Estimates, from a fitted model

# ML-estimated E_g [eV]; ML-estimated compression modulus [GPa]; ML-estimated characteristic Debye temperature [K]; ML-estimated volume per atom V₀ [Å³]
K2Ag2GeTe0.06Se3.94 is 2.08, 23.3, 166, 27.3
Mn4Fe2I3 is 1.93, 32.1, 192, 22.4
Ag2ZnGeS4 is 2.54, 62, 254, 21.4
Cs0.3K0.7F is 10.19, 29.8, 261, 21.3
Be3SeO6 is 5.04, 85, 605, 10.48
Ag0.9Tl0.1Cu3TiTe4 is 0.90, 42.6, 204, 24.6
BaSrV2O7 [Pnma] is 3.12, 51, 326, 15.43
SiC0.95N0.05 is 2.66, 209, 1064, 10.49